Estimates, from a fitted model

# ML-estimated bandgap [eV]; ML-estimated formation enthalpy [eV atom⁻¹]
Ga₀.₉₄In₀.₀₆Se | 2.0 -0.82
TaKSe₂O₇ | 4.5 -1.83
rhombohedral B₂S₃O₁₂ (R3̄) | 8.0 -1.71
Ba₂As₁.₁Bi₀.₉Se₅ | 1.2 -1.16
Sn₂Ta₃KO₁₂ | 4.0 -2.64
CdMn₂Rb₄Br₁₀ | 3.8 -1.62
orthorhombic Sr₂As₂S₅ (Pca2₁) | 2.3 -1.20
GdCoO3 | 1.3 -2.59